{"formula": "Mn2Se2Br3Cl3", "sg": "I-43m", "case": "at 300 K", "xc": "ML-r²SCAN+U+rVV10", "phonon thermal conductivity of the isotopically pure crystal [W/m-K]": 0.76}
{"formula": "HfSnTe4", "sg": "Cmc21", "xc": "ML-r²SCAN+rVV10", "direction-averaged phonon thermal conductivity of the isotopically pure crystal at 300 K from the Boltzmann transport equation with r2SCAN [W/m-K]": 2.52}
{"formula": "monoclinic Cr2(PO4)F", "sg": "C2/c", "case": "at a temperature of 300 K", "xc": "ML-r2SCAN", "phonon thermal conductivity of the isotopically pure crystal [W/m-K]": 3.9}
{"formula": "orthorhombic Y2RhTaO7", "sg": "Imma", "case": "at a temperature of 300 K", "xc": "ML-r2SCAN", "phonon thermal conductivity of the isotopically pure crystal [W/m-K]": 4.1}
{"formula": "rhombohedral KYS2", "sg": "R-3m", "case": "at a temperature of 300 K", "xc": "ML-r²SCAN+rVV10", "phonon thermal conductivity of the isotopically pure crystal [W/m-K]": 5.9}
{"formula": "tetragonal CuAlTe2", "sg": "I-42d", "case": "at a temperature of 300 K", "xc": "ML-r²SCAN+rVV10", "phonon thermal conductivity of the isotopically pure crystal [W/m-K]": 11.1}
{"formula": "orthorhombic TiNbO3N", "sg": "Amm2", "case": "at a temperature of 300 K", "xc": "ML-r²SCAN+U", "phonon thermal conductivity of the isotopically pure crystal [W/m-K]": 9.0}
{"formula": "monoclinic Ge2TeSe6", "sg": "C2/m", "case": "at a temperature of 300 K", "xc": "ML-r²SCAN+rVV10", "phonon thermal conductivity of the isotopically pure crystal [W/m-K]": 3.14}